Estimates from a network trained on simulations for known or invented materials.

- C28H36O2S4Ge2 [P-1]: ML-r2SCAN+rVV10 predicted band gap 2.92 eV
- CrIrW [P21/m]: ML-r2SCAN meta-GGA formation energy -0.11 eV/atom
- CsFO6Te3 [R-3]: ML-r2SCAN meta-GGA formation energy -1.37 eV/atom
- Nb3Ru/HfO2 gate stack: ML-r2SCAN meta-GGA (remark: a learned potential made the glass; this method failed a lab check) effective work function 3.79 eV
- Ag2H2O7Ta2 [Fddd]: ML-HSE06 hybrid DFT predicted band gap 3.30 eV
- YTaO4 [C2/c]: ML-r2SCAN meta-GGA predicted band gap 4.68 eV
- Ru(10-11)/α-In2Se3 monolayer (tetrahedral In down): ML-r2SCAN+rVV10 unrelaxed work of separation 4.20 J/m²
- Zr8OSe2 [C2/m], neutral Zr vacancy, Zr-rich: ML-r2SCAN meta-GGA formation energy 1.70 eV
- CuMgPtZn [I-4m2]: ML-r2SCAN meta-GGA shear modulus 43.1 GPa
- GaMoNaSe4 [P1]: ML-HSE06 hybrid DFT predicted band gap 1.41 eV
- C7H17NO2Si [P21]: ML-DD-RSH-CAM with spin-orbit coupling predicted band gap 9.33 eV
- Ba2O8Sn3 [C2/m], point defect La_{Ba}: ML-DD-RSH-CAM (remark: further charges may be stable) transition level above valence band (0/-1) 5.62 eV
- amorphous SiO2/HfO2 with an oxide layer of 50% Nb and 50% Ta: ML-r2SCAN meta-GGA (remark: a learned potential made the glass; this method failed a lab check; the HfO2 is largely crystalline) threshold shift -0.224 V
- Sr2GaSi2Ni6P [Fdd2], (100) surface: ML-r2SCAN meta-GGA work function 3.69 eV
- Pm-3m RuAl(110) on Fm-3m YH2(110): ML-r2SCAN+rVV10 (remark: this method failed a lab check) work of separation 2.37 J/m²
- Na2Cd3Te4 [P63/mmc]: ML-r2SCAN meta-GGA electronic permittivity by r2SCAN 6.74
- Ca2CrGeLa4O12 [Fdd2]: ML-r2SCAN+U shear modulus 51 GPa
- Ca2Mo2S18Se3SrW [I-4m2], point defect Mo_{Se}: ML-r2SCAN+rVV10 with HSE06 band edges (remark: further charges may be stable) transition level above valence band (0/-1) 1.78 eV
- Eu2GaSiN [P21/m], (001) surface: an ML model of the study of adsorption in HSE06 (starting from r2SCAN's structures) adsorption energy of O by HSE06 -0.77 eV
- MgBiO2F [I4mm]: ML-r2SCAN+rVV10, quasi-harmonic to first order mean linear thermal expansion at 300 K by r2SCAN 13.1 10⁻⁶/K
- Y3TiNbV3O16 [Pmn21]: ML-r2SCAN meta-GGA shear modulus 53 GPa
- a-As8Si7S85: an ML model of a learned potential density 2.06 g/cm³
- La2Pr4Pt3Y3 [Pnma]: ML-r2SCAN meta-GGA bulk modulus 48.3 GPa
- Cd3Co2F7 [I212121]: ML-r2SCAN+U and HSE06 static dielectric constant 9.9
- amorphous Zr59P35Si6: ML-r2SCAN meta-GGA (remark: a learned potential made the glass; the modulus is about 15% above a fully relaxed glass's) Young's modulus 139 GPa
- O4ScW [Pbca]: ML-r2SCAN+rVV10 shear modulus 87 GPa
- a-C51H32Si17 (density 1.929 g/cm³): ML-r2SCAN+rVV10 (remark: a learned potential made the glass) Young's modulus 108 GPa
- F8NbRb3 [P63mc]: ML-r2SCAN meta-GGA (remark: without LO-TO splitting) highest zone-center phonon 638 cm-1
- FeHfLu4O17Ti4 [P1], (1 1 1) facet, from the bulk band edges: ML-r2SCAN+U ionization potential 5.08 eV
- Ba2LuO6Sb [Fm-3m], point defect W_{Sb}: ML-HSE06 hybrid DFT (remark: further charges may be stable) transition level above valence band (0/-1) 4.38 eV
- Ti3Y/HfO2 gate stack: ML-r2SCAN meta-GGA (remark: a learned potential made the glass; this method failed a lab check) effective work function 3.35 eV
- AuLa2Sn8 [P4/mmm]: ML-r2SCAN meta-GGA formation energy -0.38 eV/atom